Estimates, from a fitted model

For each compound: ML-estimated volume per atom [Å^3]; ML-estimated Debye temperature [kelvin]; ML-estimated Vickers hardness [GPa]; ML-estimated formation enthalpy [eV/at.]; ML-estimated T_m [K]
Cr₇Sn: 12.95 468 7.9 0.05 1700
ZnH6Se3Br2: 19.12 155 0.78 -0.39 420
Ca₂AsBr: 28.2 278 2.42 -1.81 1700
TmAl₄Pd₄: 16.05 328 6.6 -0.90 1700
orthorhombic Sr₀.₉₇Ba₀.₀₃N₆ [Fddd]: 14.98 317 1.71 0.02 830
TiAsV: 15.08 431 7.0 -0.74 2000
In₀.₉₅Sc₀.₀₅I₃O₉: 15.27 230 2.91 -0.63 810
(CsH₄)₂SnOF₄: 14.66 179 1.07 -1.31 450
ordered Sr₀.₅Ba₀.₅F₃: 14.78 280 2.19 -3.26 960
orthorhombic Ag₂Mg₃H₄S₂.₇₅Mo₀.₂₅O₁₆ [Cmc2₁]: 10.93 403 4.18 -1.69 890
rhombohedral NaTmSe₂ [R-3m]: 24.9 246 1.70 -1.91 1700
Re₂MoH₈I₃O₃: 16.57 172 2.09 -0.64 610
NiAl₂Ge₆H₁₀O₂₁: 10.79 458 4.64 -1.75 1000
KYbCl4O12 [Cc]: 15.62 237 1.77 -0.74 520
LaSb₃: 29.5 207 1.85 -0.75 1300
BaLiAlS3: 22.6 313 2.83 -1.86 1500